Rough figures, taken from calculations and perturbed at random.

Within approximate r2SCAN, the ΔEm for 3D migration for vacancy-assisted diffusion of substitutional Nb on Cu sites in fcc copper comes to 0.72 eV.
We consider a defect pair of an interstitial H atom and a vacant Ge site in rutile germanium dioxide (P42/mnm) (remark: the host may rearrange around v_Ge–H_i(0); v_Ge–H_i can rearrange into a lower defect), for which the approximate PBE0 transition level (0/2-) above Ev is about 1.85 eV.
Estimated energy of an interstitial in bulk Ge relative to the main interface site for F as an interstitial at the interface of Ge on Si(111) (1.95×10¹⁴ per cm²) (remark: another sort of site lies lower) (approximate r2SCAN): about 0.0 eV.
The approximate HSE06 E(solute at interface) − E(solute in bulk Si0.5Ge0.5) for Ga in place of Ge or Si at the interface of Si0.5Ge0.5 on Ge(001) (1.55×10¹⁴ per cm²) (remark: the alloy is an ordered stand-in) is -0.1 eV.
For a vertical CF/In2Se3-tet heterostructure of monolayers (remark: this method failed a lab check: barrier for holes), the approximate r²SCAN+rVV10 with HSE06 band edges VBO (In2Se3-tet − CF) is about 3.86 eV.
Approximate HSE06 | a defect pair of a vacant W site and a Nb substitutional on W in 2H-tungsten diselenide | double acceptor level (-/2-) below Ec | about 0.65 eV
If approximate r2SCAN is used for H as an interstitial at the interface of Ge on Si0.25Ge0.75(001) (1.59×10¹⁴ per cm²) (remark: the alloy is an ordered stand-in), the resulting energy to move the impurity from the Si0.25Ge0.75 interior to the germanium interior is about 0.21 eV.
In the approximate HSE06 + spin-orbit coupling description of the In0.375Al0.1875Ga0.4375As/Al0.4375Ga0.5625As0.4375Sb0.5625 interface on InP(001), the CBO (Al0.4375Ga0.5625As0.4375Sb0.5625 − In0.375Al0.1875Ga0.4375As) is 0.7 eV.
For Ge migration by the vacancy mechanism in Ru (P63/mmc, hcp, on Ru's site, paired with a vacancy of Ru), we find the approximate r2SCAN diffusivity activation energy EA to be 4.50 eV.
Note that the approximate HSE06 E(solute at interface) − E(solute in bulk Si0.5Ge0.5) for lead occupying Ge or Si lattice sites at the interface of Si0.5Ge0.5 on (111)-oriented silicon (1.95×10¹⁴ cm⁻²) (remark: the alloy is an ordered stand-in) is -0.08 eV.
